Surrogate-model predictions

compound, symmetry, system, functional, remark, result
ZB GaAs, -, interstitial Li atom and the Sn_Ga substitutional defect side by side, ML-HSE06, -, "energy lowering upon pairing, Sn_Ga(+1) + Li_i(+1) + 2 e⁻ → Sn_Ga–Li_i(0) -0.05 eV"
α-quartz SiO2, -, 1NN complex of a vacant Si site with interstitial K, surrogate HSE06, shallow levels aren't counted, 0/-1 ionization level above the VBM 3.03 eV
"crystalline InGaZnO4, with Ga and Zn ordered in rows", -, 1NN complex of the Co_i defect with the Na_Zn substitutional defect, ML-HSE06, -, defect-pair binding energy for Na_Zn(-1) + Co_i(+2) → Na_Zn–Co_i(+1) 1.08 eV
rock-salt MgO, -, Ga on Mg's site next to K on Mg's site, ML-predicted HSE06, shallow levels aren't counted, thermodynamic +1/0 level above the valence band 0.48 eV
"hafnon, HfSiO4", -, In on Si's site next to Ti on Si's site, estimated HSE06, shallow levels aren't counted, (0/-1) level measured from the valence band maximum 0.87 eV
Ga2O3, C2/m, "Pd migration by the interstitial mechanism, β-phase, charge +2", surrogate r2SCAN, -, kinetic barrier to long-range diffusion 0.78 eV
diamond (C), -, single F interstitial paired with the V_C defect at nearest-neighbour distance, estimated HSE06, -, association energy for v_C(-1) + F_i(-1) → v_C–F_i(-2) 2.84 eV
monoclinic HfO2, P21/c, complex of P in place of one Hf atom and a Sc atom occupying a Hf site, ML-predicted HSE06, shallow levels aren't counted, thermodynamic 0/-2 level above the valence band 4.25 eV
orthorhombic Si2N2O, -, complex of Ga at a Si site and a P atom occupying a Si site, ML-predicted HSE06, -, "complex binding energy, Ga_Si(-1) + P_Si(-1) → Ga_Si–P_Si(-2) -0.31 eV"
rutile SnO2, -, Sr_Sn substitutional defect with Si on the Sn sublattice as its nearest neighbour, ML-estimated HSE06, -, binding energy (positive if they attract) (Si_Sn(+1) + Sr_Sn(+1) → Si_Sn–Sr_Sn(+2)) 1.05 eV
hexagonal La2O3, P-3m1, carbon at an oxygen site paired with substitutional gallium on the lanthanum sublattice, surrogate HSE06, shallow levels aren't counted, position of the +4/+2 level above the VBM 2.92 eV
SiC, -, "Ti(Si) diffusing via V(Si) [-2], 3C", ML-HSE06, -, rate-limiting migration barrier 4.21 eV
h-BN, P63/mmc, C on N's site next to Si on B's site, estimated HSE06, -, defect-pair binding energy for C_N(-1) + Si_B(-1) → C_N–Si_B(-2) -0.38 eV
beta-Si3N4, P63/m, "S on N's site next to interstitial vanadium (V, which isn't a vacancy)", ML-predicted HSE06, shallow levels aren't counted, (0/1-) level relative to the valence band maximum 4.4 eV
germanium, -, single B atom replacing Ge as a nearest neighbour of an interstitial F atom, surrogate HSE06, -, association energy for B_Ge(-1) + F_i(-1) → B_Ge–F_i(-2) -0.2 eV
rutile TiO2, -, S_O-Co_i pair, ML-HSE06, -, binding energy of the pair in charge state +8 -0.62 eV
GaP, F-43m, "migration of interstitial tungsten, zinc-blende, charge +1", ML-predicted r2SCAN, -, diffusion barrier 1.12 eV
rhombohedral LaAlO3, -, complex of a Li atom occupying an Al site and a Mo_La substitution, surrogate HSE06, shallow levels aren't counted, transition level for +2/+1 relative to the VBM 0.5 eV
"SiGe, ordered as zinc blende (the real alloy is random)", -, Nb_int in the +1 charge state, ML-r2SCAN, -, migration energy 1.83 eV
diamond cubic Si, -, Bi_Si-Cl_i complex, ML-predicted HSE06, shallow levels aren't counted, position of the +2/0 level above the VBM 0.61 eV
cubic AlAs, -, N interstitial and the N_i defect on neighbouring sites, surrogate HSE06, shallow levels aren't counted, "+2/0 level, VBM-referenced 0.16 eV"
tetragonal SrTiO3, I4/mcm, Ba on Ti's site next to Na on Sr's site, ML-predicted HSE06, shallow levels aren't counted, 0/-1 thermodynamic level (from VBM) 0.55 eV
wurtzite AlN, -, one As atom in place of a host N atom and the Be_Al substitutional defect on neighbouring sites, estimated HSE06, -, charge-conserving binding energy for As_N(+2) + Be_Al(0) → As_N–Be_Al(+2) 2.57 eV
CaF2, Fm-3m, "interstitial Sb atom in charge state +5, fluorite-type", ML-predicted r2SCAN, -, migration barrier 2.91 eV
GaSb, F-43m, "Re on Ga moving with a neighbouring V_Ga [+2], zinc-blende", ML-HSE06, -, migration enthalpy 1.97 eV
c-In2O3, -, W on the In sublattice with one Nb atom in place of a host In atom as its nearest neighbour, ML-estimated HSE06, shallow levels aren't counted, transition level above valence band (+4/+3) 2.27 eV
bixbyite Y2O3, -, single H interstitial and substitutional P on the O site on neighbouring sites, estimated HSE06, shallow levels aren't counted, transition level above valence band (+6/+4) 1.39 eV
α-Al2O3, -, Sc on the Al site paired with an O vacancy, ML-estimated HSE06, shallow levels aren't counted, "-1/-2 level, VBM-referenced 7.53 eV"
cubic Sc2O3, Ia-3, W substituting for Sc and O at an interstitial site side by side, estimated HSE06, -, binding energy (attraction positive) for W_Sc(-1) + O_i(-2) → W_Sc–O_i(-3) -0.15 eV
zinc-blende ZnSe, -, complex of As at a Se site and substitutional In on the Zn sublattice, estimated HSE06, -, charge-conserving binding energy for As_Se(-1) + In_Zn(+1) → As_Se–In_Zn(0) 0.7 eV
zinc-blende InP, -, Cd_In-Ti_In pair, ML-predicted HSE06, -, energy released by the reaction Cd_In(-1) + Ti_In(+1) → Cd_In–Ti_In(0) 0.34 eV
GeO2, P3121, "C interstitial carrying total charge 0, α-quartz", ML-r2SCAN, -, energy barrier for diffusion (excluding formation) 2.27 eV